Estimated by a model fitted to DFT

| Crystal | Symmetry | System | Method | Remark | Result |
|---|---|---|---|---|---|
| m-ZrO2 | - | beryllium on the zirconium site next to a V_Zr vacancy | surrogate HSE06 | shallow levels aren't counted | transition level above valence band (-1/-2) 1.66 eV |
| low quartz (SiO2) | - | nearest-neighbor pair of substitutional Nb on the Si sublattice and a Mg atom occupying a Si site | ML-HSE06 | shallow levels aren't counted | +1/0 ionization level above the VBM 1.98 eV |
| polar orthorhombic HfO2 | - | nearest-neighbour pair of a single W atom replacing Hf and W occupying one Hf site | estimated HSE06 | shallow levels aren't counted | ε(-4/-6) above the valence band maximum 5.55 eV |
| InGaZnO4 | P2/m | first-neighbour pair formed by the O monovacancy and Zr substituting for Ga, an ordered alloy | ML-HSE06 | shallow levels aren't counted | transition level above valence band (+3/+1) 2.3 eV |
| 2H-MoS2 | - | hydrogen atom at an interstitial site beside silicon replacing a sulfur atom | ML-estimated HSE06 | shallow levels aren't counted | transition level above valence band (0/-1) 0.49 eV |
| wurtzite GaN | - | Cr at an interstitial site in the first coordination shell of Sn substituting for Ga | surrogate HSE06 | shallow levels aren't counted | thermodynamic charge transition level (+2/+1) from the valence band 2.13 eV |
| h-BN | - | extra, interstitial Cu atom beside In on the B site | ML-predicted HSE06 | shallow levels aren't counted | transition level above valence band (0/-1) 4.01 eV |
| α-Al2O3 | - | Be_Al substitution paired with phosphorus on the oxygen site | ML-estimated HSE06 | shallow levels aren't counted | (+2/0) level measured from the valence band maximum 2.79 eV |